Estimated by a model fitted to DFT

At the ML-predicted HSE06 level, substitutional Lu on the Ti site with Si on the Ti sublattice as its nearest neighbour in anatase TiO2 (I41/amd) shows an equilibrium binding energy at mid-gap of 0.14 eV.
At the ML-estimated HSE06 level, a nearest-neighbor pair of a lithium interstitial and phosphorus on the oxygen site in cubic In2O3 shows a binding energy in the neutral charge state of 1.13 eV.
At the ML-HSE06 level, In on Ge's site next to Se on Ge's site in α-Ge shows a binding energy of the neutral pair of 1.86 eV.
At the estimated HSE06 level, an iron atom at an interstitial site beside selenium substituting for silicon in zinc-blende SiGe (F-43m) (an ordered alloy) shows a binding energy of the neutral pair of 0.38 eV.